Machine-learning estimates for known or invented materials:

Compound, Symmetry, Functional, Conduction spin splitting [meV]
Sr4CsB3N6, No. 33, ML-r2SCAN+SOC, 0.0
TaHfZn7O4N5, No. 9, ML-r2SCAN+SOC, 0.0
C6H7LuO6S2, No. 2, ML-r2SCAN+SOC, 0.0
Be3Cu4Hg3S8, P-1, ML-r2SCAN+SOC, 0.0
C15H14Sr4O, No. 4, ML-r2SCAN+SOC, 0.0
ZnSr2O2Br2, No. 139, ML-r2SCAN+SOC, 0.0
Cd4Mg2LuNaTe8, No. 164, ML-r2SCAN+SOC, 0.0
AlAg2BSe4, No. 82, ML-r2SCAN+SOC, 0.0